a-Mg0.63Si0.37O0.83N0.36 | ML-DFT (r2SCAN) (remark: a learned potential made the glass) | estimated gap with tail states 3.0 eV
amorphous Al51Si49 oxynitride with 22% N | ML-DFT (r2SCAN) (remark: a learned potential made the glass) | estimated gap with tail states 3.6 eV
a-Ga30Ge23S47 (at.%) | ML-hybrid DFT (HSE06) (remark: a learned potential made the glass) | estimated gap without tail states 2.3 eV
amorphous As80Y20 oxide | ML-hybrid DFT (HSE06) (remark: a learned potential made the glass) | estimated gap with tail states 4.5 eV